In0.1875Al0.8125As0.375Sb0.625/In0.6875Al0.3125As0.875Sb0.125 heterojunction, pseudomorphic on GaSb(001) by ML-HSE06 + SOC (remark: this method failed a lab check) → VBO (In0.1875Al0.8125As0.375Sb0.625 − In0.6875Al0.3125As0.875Sb0.125) 0.08 eV
Si0.5Ge0.5/Si0.03125Ge0.96875 on Si0.5Ge0.5(001) by ML-HSE06 + SOC (remark: this method failed a lab check) → VBO (Si0.5Ge0.5 − Si0.03125Ge0.96875) -0.49 eV
Al0.125Ga0.875P/Si0.3125Ge0.6875 on Ge(001) by ML-HSE06 + SOC (remark: this method failed a lab check) → VBO (Al0.125Ga0.875P − Si0.3125Ge0.6875) -0.63 eV
Al0.3125Ga0.6875As0.75Sb0.25/Zn0.5Hg0.5Se heterojunction, pseudomorphic on InP(001) by ML-HSE06 + SOC (remark: this method failed a lab check) → VBO (Al0.3125Ga0.6875As0.75Sb0.25 − Hg0.5Zn0.5Se) 0.62 eV
In0.125Ga0.875As0.1875Sb0.8125/InP heterojunction, pseudomorphic on GaAs(110) by ML-HSE06 + SOC (remark: this method failed a lab check) → VBO (In0.125Ga0.875As0.1875Sb0.8125 − InP) 1.27 eV
AlP0.3125As0.6875/Si0.625Ge0.25Sn0.125 heterojunction, pseudomorphic on GaAs(110) by ML-HSE06 + SOC (remark: this method failed a lab check) → VBO (AlAs0.6875P0.3125 − Si0.625Ge0.25Sn0.125) -0.99 eV
Al0.875In0.125Sb/Ga0.6875Al0.3125Sb heterojunction, pseudomorphic on ZnTe(001) by ML-HSE06 + SOC (remark: this method failed a lab check) → VBO (In0.125Al0.875Sb − Al0.3125Ga0.6875Sb) -0.20 eV
In0.875Ga0.125As/Al0.5625Ga0.4375As0.375Sb0.625 on InP(001) by ML-HSE06 + SOC (remark: this method failed a lab check) → VBO (In0.875Ga0.125As − Al0.5625Ga0.4375As0.375Sb0.625) -0.19 eV
GaAs/Al0.1875Ga0.8125As0.8125P0.1875 heterojunction, pseudomorphic on AlAs(001) by ML-HSE06 + SOC (remark: this method failed a lab check) → VBO (GaAs − Al0.1875Ga0.8125As0.8125P0.1875) 0.16 eV
Ga0.3125In0.6875As/Mg0.8125Zn0.1875Se heterojunction, pseudomorphic on MgS0.5Se0.5(110) by ML-HSE06 + SOC (remark: this method failed a lab check) → VBO (In0.6875Ga0.3125As − Zn0.1875Mg0.8125Se) 1.81 eV
Ga0.375In0.625As/Hg0.5Zn0.1875Cd0.3125Se heterojunction, pseudomorphic on Zn0.625Cd0.375Se(001) by ML-HSE06 + SOC (remark: this method failed a lab check) → VBO (In0.625Ga0.375As − Hg0.5Zn0.1875Cd0.3125Se) 0.39 eV
ZnTe0.125Se0.875/AlSb0.0625As0.9375 heterojunction, pseudomorphic on InP(001) by ML-HSE06 + SOC (remark: this method failed a lab check) → VBO (ZnSe0.875Te0.125 − AlAs0.9375Sb0.0625) -0.36 eV
Ge0.59375Si0.40625/Ge0.6875Si0.3125 heterojunction, pseudomorphic on Ge(110) by ML-HSE06 + SOC (remark: this method failed a lab check) → VBO (Si0.40625Ge0.59375 − Si0.3125Ge0.6875) -0.05 eV
AlAs0.125P0.8125Sb0.0625/Mg0.6875Hg0.3125S heterojunction, pseudomorphic on Si(001) by ML-HSE06 + SOC (remark: this method failed a lab check) → VBO (AlAs0.125P0.8125Sb0.0625 − Hg0.3125Mg0.6875S) 1.09 eV
Zn0.75Hg0.25Se/GaSb0.3125P0.6875 heterojunction, pseudomorphic on Si0.25Ge0.75(001) by ML-HSE06 + SOC (remark: this method failed a lab check) → VBO (Hg0.25Zn0.75Se − GaP0.6875Sb0.3125) -0.69 eV
InP/In0.125Al0.875Sb on In0.875Al0.125P(001) by ML-HSE06 + SOC (remark: this method failed a lab check) → VBO (InP − In0.125Al0.875Sb) -1.04 eV